Surrogate-model predictions

formula	theory	remark	work of separation [J/m²]
Pnma LaYO3(110) on R3m InSe(0001)	ML-estimated r2SCAN+rVV10	-	0.3
P6/mmm LaGa2(10-12) on P4/mmm NbIr(110)	ML-estimated r2SCAN+rVV10	-	3.1
R-3m SrSn2As2(0001) on P63/mmc Cr2AlC(0001)	ML-estimated r2SCAN+rVV10	-	1.9
Fm-3m Au(110) on P21/c As2S3(010)	ML-estimated r2SCAN+rVV10	this method failed a lab check: work of separation	0.7